formula; symmetry; method; result
Sr₂Ge₂Bi₃Pd; Pm; ML-r²SCAN; intensity reflection coefficient at 650 nm 53.7 %
Mn₃Rb₅O₁₂F; P6₃/m; ML-r2SCAN+U; electron eff. mass (ab plane) 15.0 m₀
Zr4ZnAlN2; P-6m2; ML-r²SCAN; bare intraband plasma frequency ħω_p 3.12 eV
In₅PdTi₈; I4̄m2; ML-r²SCAN; solar energy absorption of an opaque layer 44.9 %